Machine-learning estimates, not calculations

## 4H-SiC, platinum–antimony defect pair (Pt_{Si}–Sb_{C})
ML-predicted hybrid DFT (HSE06) results
E_bind (neutral defects, energy released on pairing): 2.92 eV

## monoclinic HfO2 [P21/c], Sn on Hf's site next to interstitial Co
surrogate hybrid DFT (HSE06) results
E_bind (neutral defects, energy released on pairing): 0.31 eV

## AlN, zirconium–carbon defect pair (Zr_{Al}–C_{i})
ML-predicted hybrid DFT (HSE06) results
E_bind (neutral defects, energy released on pairing): 2.65 eV

## corundum (Al2O3), arsenic–barium defect pair (As_{Al}–Ba_{Al})
surrogate hybrid DFT (HSE06) results
E_bind ((As_{Al}-Ba_{Al})^3- formed from As_{Al}^2- + Ba_{Al}^-, energy released on pairing): -0.24 eV

## GaN, copper–lithium defect pair (Cu_{Ga}–Li_{i})
ML-predicted hybrid DFT (HSE06) results
E_bind ((Cu_{Ga}-Li_{i})^- formed from Cu_{Ga}^2- + Li_{i}^+, energy released on pairing): 1.56 eV

## GaAs, fluorine–carbon defect pair (F_{As}–C_{i})
ML-estimated hybrid DFT (HSE06) results
E_bind ((F_{As}-C_{i})^2+ formed from F_{As}^2+ + C_{i}^0, energy released on pairing): 1.44 eV

## ZnO, defect pair of a magnesium-on-zinc substitution and vanadium in an interstitial position
ML-hybrid DFT (HSE06) results
E_bind (neutral defects, energy released on pairing): 0 eV

## diamond-cubic Ge [Fd-3m], interstitial Co next to interstitial Cr
ML-estimated hybrid DFT (HSE06) results
E_bind (Fermi level at the valence band maximum, energy released on pairing): -0.04 eV